Estimates, from a fitted model

# ML-estimated linear thermal expansion coefficient [×10⁻⁶ K⁻¹]; ML-estimated Debye temperature [K]; ML-estimated formation enthalpy [eV/atom]; ML-estimated thermal conductivity [W/(m K)]
Co2MnIn0.95Sn0.05, 12.8 311 -0.10 15
Sr2GdAlO5, 10.5 433 -3.46 2.0
K4CrO5, 29.5 269 -1.92 1.6
Cd0.32Fe1.68N0.721C0.159 (No. 162), 12.9 424 -0.07 6.3
S5Si3, 13.8 254 -0.78 6.5
FeO9V3 (No. 15), 4.9 406 -2.21 2.9
Ni0.63Pd0.37, 13.4 366 -0.04 110
TiHfInAl, 10.5 334 -0.36 23